| crystal | functional | electron barrier [eV] |
|---|---|---|
| film of Pb(111) on SnO2-ended BaSnO3(001) | ML-r2SCAN+rVV10 with HSE06 band edges | -0.12 |